ML estimates for real and hypothetical materials

* BiCa2MnO6 [P21/c]: ML-r²SCAN shifted to the HSE06 gap refractive index at 589 nm 2.8
* TlSrTaSe4 [P21/m]: ML-r²SCAN+rVV10 shifted to the HSE06 gap refractive index at 589 nm 2.8
* ordered K1.5Na1.5AgF4 [R3m]: ML-r²SCAN shifted to the HSE06 gap + spin-orbit coupling refractive index at 589 nm 1.5
* C8H8FPO [Cc]: ML-r²SCAN+rVV10 shifted to the HSE06 gap refractive index at 589 nm 1.8
* antifluorite Na2O: an ML model of an independent-particle absorption spectrum (r²SCAN, shifted to HSE06's gap) refractive index at 589 nm 1.7
* Hf3Lu4S12 [P-1]: ML-r²SCAN shifted to the HSE06 gap refractive index at 589 nm 2.8
* Ba2CaTe3 [Immm]: ML-r²SCAN shifted to the HSE06 gap + spin-orbit coupling refractive index at 589 nm 2.6
* MoOS5Te7 [Pcca]: ML-r²SCAN+rVV10 shifted to the HSE06 gap refractive index at 589 nm 3.9
* RhS3Sb [Pnma]: ML-r²SCAN shifted to the HSE06 gap refractive index at 589 nm 4.9
* CsSmSe2 [P4212]: ML-r²SCAN+rVV10 shifted to the HSE06 gap refractive index at 589 nm 2.4
* O3SnZr [P21/m]: ML-r²SCAN+rVV10 shifted to the HSE06 gap refractive index at 589 nm 2.4
* O3Sb2 [P42/nmc]: ML-r²SCAN shifted to the HSE06 gap refractive index at 589 nm 2.3
* Co8Li4O24Pa3Ta [P21/c]: ML-r²SCAN shifted to the HSE06 gap refractive index at 589 nm 2.4
* MgMnO6SrTi [R3m]: ML-r²SCAN+U shifted to the HSE06 gap refractive index at 589 nm 2.4
* Ca18Ge6H12C5N4Cl4 [P-1]: ML-r²SCAN+rVV10 shifted to the HSE06 gap refractive index at 589 nm 2.9
* NaO36Sb9Sr12Tl2 [P4mm]: ML-r²SCAN shifted to the HSE06 gap refractive index at 589 nm 2.0
* As3Ge5P4Zn2 [I212121]: ML-r²SCAN shifted to the HSE06 gap refractive index at 589 nm 4.1
* Sb2TeS6 [R3]: ML-r²SCAN+rVV10 shifted to the HSE06 gap refractive index at 589 nm 4.3
* Cu3PdO3 [C2/c]: ML-r²SCAN+U shifted to the HSE06 gap refractive index at 589 nm 3.4
* Co3Fe2KO18P5 [Pnnm]: ML-r²SCAN+U shifted to the HSE06 gap refractive index at 589 nm 1.7
* ordered K0.5NaLi0.5CrScSi4O12 [Cc]: ML-r²SCAN+U shifted to the HSE06 gap refractive index at 589 nm 1.7
* MnP2S8Sr [P-3]: ML-r²SCAN shifted to the HSE06 gap refractive index at 589 nm 2.8
* CdMn4O8 [Imm2]: ML-r²SCAN+U shifted to the HSE06 gap refractive index at 589 nm 2.4
* YMgBr6 [C2]: ML-r²SCAN+rVV10 shifted to the HSE06 gap refractive index at 589 nm 2.0
* BiGdO8Sr4 [P2/m]: ML-r²SCAN shifted to the HSE06 gap refractive index at 589 nm 2.0
* Rb7SrAl2Bi5 [P-1]: ML-r²SCAN shifted to the HSE06 gap + spin-orbit coupling refractive index at 589 nm 3.1
* Ga4O12Tl3Yb [R32]: ML-r²SCAN shifted to the HSE06 gap refractive index at 589 nm 2.2
* B2GaLaO6 [R-3]: an ML model of an independent-particle absorption spectrum (r²SCAN, shifted to HSE06's gap) refractive index at 589 nm 1.8
* CsH3Mg [P63/mmc]: an ML model of an independent-particle absorption spectrum (r²SCAN, shifted to HSE06's gap) refractive index at 589 nm 1.9
* HgLuGa4O7 [P21]: ML-r²SCAN+U shifted to the HSE06 gap refractive index at 589 nm 2.2
* CsHO3Pt [P-1]: ML-r²SCAN shifted to the HSE06 gap refractive index at 589 nm 2.1
* SrCaMgN2 [I4mm]: ML-r²SCAN shifted to the HSE06 gap refractive index at 589 nm 2.5